AgLiNa7Cs7Se7S (C222) / ML-r²SCAN / static dielectric constant: 9.0
Sr5Bi2O2 (Pnma) / ML-r²SCAN / shear modulus: 22.6 GPa
Ga2Ir4Sr (Cmmm) / ML-r²SCAN / bulk modulus: 146 GPa
NpK5O6 (C2/m) / ML-HSE / electronic permittivity: 2.94
amorphous Si92Ba8 oxide / ML-r2SCAN+rVV10 (remark: a learned potential made the glass) / formation energy: -3.00 eV/atom
GaScHfGe (Pmm2), Sc/Ga site exchange, charge: 0 / ML-r²SCAN / energy to exchange two nearby atoms: 2.86 eV
Ni2Be2MnLa2SrO12 (P-1) / ML-HSE (remark: without LO-TO splitting) / highest zone-center phonon frequency: 783 cm-1
amorphous 49.6B2O3-10.4La2O3-20.8SiO2-19.2WO3 (mol%) / ML-r2SCAN with HSE06's shift (remark: a learned potential made the glass; this method failed a lab check) / estimated Tauc gap: 4.80 eV